Estimates for ideal, clean interfaces

formula	functional	remark	work of separation [J m-2]
V8N(100)/Te(10-10) interface	ML-predicted r2SCAN+rVV10	this method failed a lab check: work of separation	3.2
V2AlC(10-10)/Y3Ge5(010) interface	ML-predicted r2SCAN+rVV10	-	1.8
Zn(0001) deposited on β-YF3-type YF3(001)	ML-predicted r2SCAN+rVV10	this method failed a lab check: a work of adhesion's change between two substrates	0.4
SrTiO3(110)/BaSiN2(010) interface	ML-predicted r2SCAN+rVV10	-	0.6
BaNb4O6(001)/NdScO3(101) interface	ML-predicted r2SCAN+rVV10	this method failed a lab check: work of separation	2.1
AlInN2(110) [wurtzite (10-10)]/RbNdSe2(10-11) interface	ML-predicted r2SCAN+rVV10	-	0.7
Nb3Ge(111)/TmTl(100) interface	ML-predicted r2SCAN+rVV10	-	3.1
CsS(010)/Li3As(10-10) interface	ML-predicted r2SCAN+rVV10	-	0.4
F-43m NiMnSb(111) on P63/mcm Zr5Al3C(0001)	ML-predicted r2SCAN+rVV10	-	3.3
MoSi2(001)/Cu(111) interface	ML-predicted r2SCAN+rVV10	-	3.4
I41md NbAs(001) on Fd-3m MgCu2(100)	ML-predicted r2SCAN+rVV10	-	3.5
RhSi(100)/BiOF(001) interface	ML-predicted r2SCAN+rVV10	this method failed a lab check: work of separation	0.6
I4/mmm Tb2O2Te(101) on R-3m Bi2Te3(0001)	ML-predicted r2SCAN+rVV10	-	0.4
SmRh(111)/NbSe2(0001) interface	ML-predicted r2SCAN+rVV10	-	2.2
SrMg(110)/WSi2(001) interface	ML-predicted r2SCAN+rVV10	-	2.4
Pt(111) on V-ended V3Si(111) (A15 structure)	ML-predicted r2SCAN+rVV10	this method has passed no lab check, and failed one on pairs that react	5.3